Neural-network predictions for real and hypothetical materials.

cesium sodium tungsten oxide Cs3NaW2O8 [P-3m1, No. 164]
functional: ML-r2SCAN
remark: without LO-TO splitting
maximum zone-center phonon frequency (no LO-TO splitting): 956 1/cm

AgIr/a-HfO2 stack
functional: ML-r2SCAN
remark: a learned potential made the glass; this method failed a lab check
effective work function: 4.1 eV

glassy Sb13Ga23Ge64
functional: ML-r2SCAN+D3
remark: a learned potential made the glass
energy of formation: -0.2 eV per atom

Li2CaSiO4 [Pmn2_1, No. 31]
functional: ML-r2SCAN+rVV10
hole effective mass: 4 m0

β-BaZrF6, Y at the Ba position (Y_Ba)
functional: ML-r2SCAN with HSE06 band edges
remark: further charges may be stable
(0/+) level relative to the valence band maximum: 7.5 eV

Be2TeSe [P-4m2, No. 115]
functional: ML-HSE06+D3
predicted band gap Eg: 2.6 eV

radium titanium niobium oxide Ra4Ti3Nb2O15 [R-3m, No. 166], (01-12) slab
functional: ML-r2SCAN
VBM depth below vacuum: 5.5 eV

Ba5Ca2Zn6Cu9Sn6 [Amm2, No. 38]
functional: ML-r2SCAN+rVV10
G-modulus: 25 GPa